Estimated by a model fitted to DFT

formula & method & remark & W_sep [J/m²] \\
\hline
La(0001) (P63/mmc) with a Zr2Ni(101) (I4/mcm) overlayer & ML-estimated r²SCAN+rVV10 & - & 2.47 \\
Rh2P(111) (Fm-3m) with a NbAs(001) (I41md) overlayer & ML-estimated r²SCAN+rVV10 & - & 4.22 \\
MgAg(100) (Pm-3m) with a Ru(10-10) (P63/mmc) overlayer & ML-estimated r²SCAN+rVV10 & - & 3.07 \\
P4/mmm CuAu(110) on I-43d Cu15Si4(110) & ML-estimated r²SCAN+rVV10 & - & 2.9 \\
Fe4N(111) (Pm-3m) with a CoSi2(110) (Fm-3m) overlayer & ML-estimated r²SCAN+rVV10 & - & 4.44 \\
LaOF(100) (P4/nmm) with a Na2Se(111) (Fm-3m) overlayer & ML-estimated r²SCAN+rVV10 & - & 0.81 \\
PbSe(111) (Fm-3m) with a FeNi3(111) (Pm-3m) overlayer & ML-estimated r²SCAN+rVV10 & this method failed a lab check: work of separation & 0.96 \\
NaHF2(01-12) (R-3m) with a Ni3B(010) (Pnma) overlayer & ML-estimated r²SCAN+rVV10 & this method failed a lab check: work of separation & 0.62 \\